Calculated results with some random noise added

Q: What does approximate HSE06 give for N on O's site next to Zn on Ga's site in InGaZnO4 (space group P2/m) (an ordered alloy)?
A: The association energy ((N(O)-Zn(Ga))′ from N(O)× + Zn(Ga)′, positive if bound) is -0.12 eV.

Q: What does approximate HSE06 give for V(O)-V(Mg) in rock-salt MgO?
A: The association energy ((V(Mg)-V(O))′′ from V(Mg)′′ + V(O)×, positive if bound) is 0.17 eV.

Task: estimate the approximate HSE06 result for N(O)-La(Hf) in HfZrO4 (space group Pc, monoclinic) (ordered alloy phase).
Answer: association energy ((La(Hf)-N(O))′′ from La(Hf)′ + N(O)′, positive if bound) -0.19 eV

Q: What does approximate HSE06 give for Si(C)-Mg(C) in cubic diamond (C)?
A: The association energy ((Mg(C)-Si(C))× from Mg(C)× + Si(C)×, positive if bound) is 2.72 eV.

Task: estimate the approximate HSE06 result for Zn(Si)-As(Si) in diamond cubic Si.
Answer: association energy ((As(Si)-Zn(Si))× from As(Si)• + Zn(Si)′, positive if bound) 0.79 eV

Q: What does approximate HSE06 give for P on Ge's site next to P on Ge's site in zinc-blende SiGe (space group F-43m) (an ordered alloy) (remark: P_Ge–P_Ge can rearrange into a lower defect)?
A: The association energy ((P(Ge)-P(Ge))•• from P(Ge)• + P(Ge)•, positive if bound) is -0.14 eV.

Q: What does approximate HSE06 give for C(i)-Mg(Si) in 4H-SiC (space group P6_3mc, hexagonal) (remark: Mg_Si–C_i can rearrange into a lower defect)?
A: The association energy ((Mg(Si)-C(i))′ from Mg(Si)′′ + C(i)•, positive if bound) is 1.73 eV.

Task: estimate the approximate HSE06 result for a vacancy of Zn next to interstitial H in wurtzite ZnO (space group P63mc).
Answer: association energy ((V(Zn)-H(i))× from V(Zn)′ + H(i)•, positive if bound) 2.41 eV